Surrogate-model predictions

1. rhombohedral Bi2Te3(0001)/orthorhombic YAlO3(001) junction: surrogate r²SCAN+rVV10 work of interfacial separation 0.32 J m⁻²
2. Im-3m Nb(111) on Fm-3m MgO(100): surrogate r²SCAN+rVV10 (remark: this method failed a lab check: work of separation) work of interfacial separation 0.97 J m⁻²
3. HfO2(−111) (baddeleyite structure) with a Ba(110) overlayer: surrogate r²SCAN+rVV10 (remark: this method failed a lab check: a work of adhesion's change between two substrates) work of separation (WoS) 0.94 J m⁻²
4. cubic LaCd(100)/FeB-type TiB(210) junction: surrogate r²SCAN+rVV10 work of interfacial separation 2.57 J m⁻²
5. hexagonal C(0001)/orthorhombic YGe3(010) junction: surrogate r²SCAN+rVV10 work of interfacial separation 0.99 J m⁻²
6. inverse perovskite Ti3InN(100)/cubic ScAl3(110) junction: surrogate r²SCAN+rVV10 work of interfacial separation 2.95 J m⁻²
7. tetragonal AgIn5Se8(001)/orthorhombic BaZnF4(110) junction: surrogate r²SCAN+rVV10 work of interfacial separation 0.31 J m⁻²
8. orthorhombic PtF4(110)/trigonal SnSe2(0001) junction: surrogate r²SCAN+rVV10 work of interfacial separation 0.26 J m⁻²
9. tetragonal CoSn2(100)/MgCu2-type HfMo2(111) junction: surrogate r²SCAN+rVV10 work of interfacial separation 3.78 J m⁻²
10. orthorhombic V6Si5(010)/tetragonal RbAlF4(001) junction: surrogate r²SCAN+rVV10 (remark: this method failed a lab check: work of separation) work of interfacial separation 0.16 J m⁻²
11. cubic ScN(100)/rhombohedral TlSbTe2(10-14) junction: surrogate r²SCAN+rVV10 work of interfacial separation 0.6 J m⁻²
12. P6422 TaSi2(10-10) on P-43m Cu3NbS4(110): surrogate r²SCAN+rVV10 (remark: this method failed a lab check: work of separation) work of interfacial separation 1.76 J m⁻²
13. cubic LaNi2(110)/orthorhombic Y3GaO6(110) junction: surrogate r²SCAN+rVV10 (remark: this method failed a lab check: work of separation) work of interfacial separation 1.79 J m⁻²
14. trigonal PtSe2(0001)/pyrochlore Bi2Ir2O7(111) junction: surrogate r²SCAN+rVV10 work of interfacial separation 1.19 J m⁻²
15. tetragonal CaHI(001)/hexagonal CuScO2(11-20) junction: surrogate r²SCAN+rVV10 work of interfacial separation 0.34 J m⁻²
16. cubic LaCd(110)/rhombohedral MoB2(01-12) junction: surrogate r²SCAN+rVV10 work of interfacial separation 2.74 J m⁻²
17. tetragonal CuInSe2(110)/tetragonal InGaAs2(112) [zincblende (110)] junction: surrogate r²SCAN+rVV10 work of interfacial separation 1.25 J m⁻²
18. cubic Laves phase LuIr2(111)/antifluorite Rh2P(111) junction: surrogate r²SCAN+rVV10 work of interfacial separation 3.28 J m⁻²
19. cubic CaS(100)/tetragonal Ba4As2O(001) junction: surrogate r²SCAN+rVV10 work of interfacial separation 0.49 J m⁻²
20. hexagonal YCu5(10-10)/tetragonal PbClF(001) junction: surrogate r²SCAN+rVV10 (remark: this method failed a lab check: work of separation) work of interfacial separation 0.78 J m⁻²
21. monoclinic Ni3Sn4(20-1)/cubic Laves phase LuIr2(100) junction: surrogate r²SCAN+rVV10 work of interfacial separation 3.15 J m⁻²
22. rhombohedral Ni3Se2(10-11)/NaCl-type HgPo(110) junction: surrogate r²SCAN+rVV10 work of interfacial separation 0.99 J m⁻²
23. tetragonal Sn(100)/hexagonal TaB2(10-11) junction: surrogate r²SCAN+rVV10 work of interfacial separation 1.5 J m⁻²
24. FeB-type ZrGe(010)/cubic LaNi2(110) junction: surrogate r²SCAN+rVV10 work of interfacial separation 2.89 J m⁻²